Estimates, from a fitted model

Columns: ML-estimated thermal conductivity k [W m⁻¹ K⁻¹]; ML-estimated coefficient of thermal expansion [10⁻⁶ K⁻¹]; ML-estimated heat of formation [eV/atom]; ML-estimated melting point [K]
CuLiP is 31.3 20 -0.48 1200
BeNi0.05Co0.95 is 41.7 11 -0.29 1600
Rb2Ti0.81Ge0.19Br6 is 0.427 37 -1.65 790
SrH2Cl4 is 1.11 29 -1.70 550
MgNiAs (F-43m) is 22.3 15 -0.51 1300
Sn8GeSe8S2 is 0.59 15 -0.42 860
AgIn2Sc is 34.8 18 -0.40 1200
AlRbSe2 is 1.19 25 -1.37 1100